potassium bismuth tin sulfide (KBiSn2S4) [No. 10]; ML-r2SCAN; density of states at the Fermi level 0.0226 per eV per atom
Rh4Tl3Sb2S3 [No. 146]; ML-r2SCAN+rVV10; density of states at the Fermi level 0.351 per eV per atom
YRh3 intermetallic [No. 166]; ML-r2SCAN; density of states at the Fermi level 0.94 per eV per atom
holmium nickel silicide (HoNi2Si3) [No. 139]; ML-r2SCAN; density of states at the Fermi level 0.401 per eV per atom